Learned estimates of DFT results for possibly hypothetical materials:

cubic tantalum nitride (100) with a cubic NdPt<sub>2</sub>(100) overlayer; ML-r2SCAN+rVV10 (remark: this method failed a lab check); work of separation: 2.29 J/m2